Approximate values from a learned model (not simulated directly):

Formula & Symmetry & Functional & Result \\
\hline
BaY$_{2}$Hf$_{4}$Se$_{12}$ & P$\bar{3}$1m & ML-r2SCAN+rVV10 & hole mass 0.60 m_e \\
Hf$_{2}$FeCoRh$_{2}$Al$_{2}$(001) surface & P$\bar{4}$m2 & ML-DFT-r2SCAN & surface energy 2.54 J/m² \\